Estimated by a model fitted to DFT

| Crystal | Functional | Remark | Interfacial work of separation [J m-2] |
|---|---|---|---|
| P63/mmc Nb4AlC3(0001) on P4/nmm Bi2OS2(001) | estimated r2SCAN+rVV10 | this method failed a lab check: work of separation | 2.8 |
| Fd3̄m YIr₂ (110)/I4₁/a CaWO₄ (001) interface | estimated r2SCAN+rVV10 | this method failed a lab check: work of separation | 1.26 |
| I4/mmm NbPd₃ (001)/Fd3̄m YRh₂ (111) interface | estimated r2SCAN+rVV10 | - | 3.78 |
| P4/mmm BaNb₄O₆ (001)/P6₃/mmc Sr (101̄0) interface | estimated r2SCAN+rVV10 | - | 2.21 |
| Pm3̄n Mo₃Si (100)/Pm3̄m ScPt (110) interface | estimated r2SCAN+rVV10 | - | 3.41 |
| Pbam Ru₅Si₃ (110)/F4̄3m AlP (110) interface | estimated r2SCAN+rVV10 | this method failed a lab check: work of separation | 3.26 |
| Pm3̄n W (111)/Pm3̄n Mo₃Si (111) interface | estimated r2SCAN+rVV10 | - | 6.39 |
| P6₃/mmc CuS (0001)/R3̄m Ba₃As₂O₈ (0001) interface | estimated r2SCAN+rVV10 | this method failed a lab check: work of separation | 0.55 |
| P63/mmc Ru(0001) on R-3m RbLaSe2(0001) | estimated r2SCAN+rVV10 | this method failed a lab check: work of separation | 0.39 |
| Pmn2₁ Cu₂MgSiS₄ (010)/P4̄2₁m BaSe₃ (100) interface | estimated r2SCAN+rVV10 | - | 0.42 |
| P-3m1 Ag2F(10-10) on C2/m BiSe2(100) | estimated r2SCAN+rVV10 | this method failed a lab check: work of separation | 0.98 |
| F4̄3m SiC (110)/R3̄m RbLuS₂ (101̄4) interface | estimated r2SCAN+rVV10 | - | 1.29 |
| Fd3̄m LaMg₂ (100)/I4₁/amd WB (112) interface | estimated r2SCAN+rVV10 | - | 2.86 |
| film of Co (0001) on In₂O₃ (0001) (corundum structure) | estimated r2SCAN+rVV10 | this method failed a lab check: a work of adhesion's change between two substrates | 1.34 |
| Fm-3m ZrC(100) on F-43m BN(110) | estimated r2SCAN+rVV10 | this method failed a lab check: work of separation | 0.8 |
| Pm-3m ScAl3(111) on P63/mmc Dy(0001) | estimated r2SCAN+rVV10 | - | 2.44 |
| Pnma NiGe (001)/P4/mmm MnIr (110) interface | estimated r2SCAN+rVV10 | - | 3.46 |
| Pm3̄m SrTiO₃ (100)/F4̄3m AlAs (110) interface | estimated r2SCAN+rVV10 | - | 1.03 |
| C2/m TaTe₂ (201̄)/Cmcm BaPd (010) interface | estimated r2SCAN+rVV10 | - | 1.1 |
| Pm3̄m ErMg (111)/Pm3̄m ZrRu (110) interface | estimated r2SCAN+rVV10 | - | 3.03 |
| P6₃/mmc C (0001)/Pmn2₁ Cu₃AsS₄ (010) interface | estimated r2SCAN+rVV10 | this method failed a lab check: work of separation | 0.27 |
| film of Al₃Sc (111) on C-terminated Ti₃AlC (001) (antiperovskite type) | estimated r2SCAN+rVV10 | this method has passed no lab check, and failed one on pairs that react | 2.69 |
| Cmcm NiB (010)/Fm3̄m Ir (100) interface | estimated r2SCAN+rVV10 | - | 4.37 |
| P6/mmm ZrB₂ (0001)/P6₄22 TaSi₂ (0001) interface | estimated r2SCAN+rVV10 | - | 4.93 |
| Im-3m Fe(110) on P63/mmc Nb4AlC3(0001) | estimated r2SCAN+rVV10 | - | 4.88 |
| I-4 ZnAl2Te4(100) on P4/nmm PbBrF(001) | estimated r2SCAN+rVV10 | - | 0.18 |
| P6₃/mmc Co (0001)/P4₂/mcm AgTaF₆ (001) interface | estimated r2SCAN+rVV10 | this method failed a lab check: work of separation | 0.82 |
| Cmcm V₂B₃ (111)/P2₁/m ZrTe₃ (001) interface | estimated r2SCAN+rVV10 | - | 1 |
| Fm3̄m VN (100)/F4̄3m GaN (100) interface | estimated r2SCAN+rVV10 | this method failed a lab check: work of separation | 2.98 |
| P63/mmc Mg(0001) on C2/c SrAl4O7(110) | estimated r2SCAN+rVV10 | this method failed a lab check: work of separation | 1.23 |
| P6/mmm YCu₅ (112̄1)/P6̄m2 WC (101̄0) interface | estimated r2SCAN+rVV10 | - | 3.89 |
| Fm-3m Co2MnSi(211) on Cmcm ZrSi(010) | estimated r2SCAN+rVV10 | - | 3.37 |